Crystal	Space group	Method	Second-order elastic constant C11 [GPa]
CaTaNi₄	P4/nmm	ML-r2SCAN meta-GGA	210